These calculated values have been blurred a little, so none is exact

crystal & symmetry & system & method & binding energy E_b (energy cost of separating the pair) for (B_{Si}–Ga_{Si})²⁻ from B_{Si}⁻ + Ga_{Si}⁻ [eV] \\
\hline
alpha-quartz SiO₂ & P3₂21 & B_{Si}-Ga_{Si} & approximate HSE & -0.39 \\